Estimates, from a fitted model

# ML-estimated bulk modulus [gigapascals]
Mg0.87Fe0.13O is 162
triclinic GeO3 (space group P-1) is 32.5
Sm6Hf6Pb2O25 is 168
Rb2Co6Ge3Pd3S16 is 36.3
TaNbLa2O8 is 129
Ba2C is 19.8
Fe2PIr is 222
K2Sr(SiO3)2 is 60